As4S6 (P21/c), (010) surface by ML-r2SCAN+rVV10 => surface energy 0.2 J/m2
ScNb2C3 (P-3m1) by ML-r²SCAN => energy of formation -0.7 eV/atom
S3 Sb1 Y2 (P4/nmm), (001) surface plane by ML-r2SCAN+rVV10 => work function 4.9 eV
In0.3125Al0.6875As/In0.5Al0.5As0.875Sb0.125 on InP(001) by ML-HSE06 with spin–orbit coupling (remark: this method failed a lab check) => electron barrier from the first layer into the second -0.3 eV
VS4 (010) (C2/c)/Bi2Te3 (0001) (R-3m) heterointerface by ML-r2SCAN+rVV10 with HSE06 band edges => valence offset (film less substrate) -0.2 eV
Al2 Sc1 Si12 Y2 (C2/c) by ML-r²SCAN => energy of formation -0.2 eV/atom
Cs1 Hg1 S3 Sn1 (C2/m), (010) surface plane by ML-r2SCAN+rVV10 => surface energy 0.3 J/m2
amorphous Co67B13Ni20 by ML-r²SCAN (remark: a learned potential made the glass; the modulus is about 15% above a fully relaxed glass's) => Young's modulus 156 GPa